formula & theory & remark & electron barrier height [eV] \\
\hline
Hf0.6La0.4O1.54N0.17 on a 1L MoSe2 substrate & ML-r2SCAN with hybrid band edges & a learned potential made the glass; this method failed a lab check & 2.7 \\
Ti0.6Ga0.4O1.1N0.47 on a Si substrate & ML-r2SCAN with hybrid band edges & a learned potential made the glass; this method failed a lab check & 0.1 \\